Estimated by a model fitted to DFT

1. cubic ZrW2(111)/cubic Fe(110) stack: estimated r2SCAN+rVV10 work of separation 5.42 J/m²
2. F-43m LiZnN(110) on Pbam Pb3O4(100): estimated r2SCAN+rVV10 work of separation 1.42 J/m²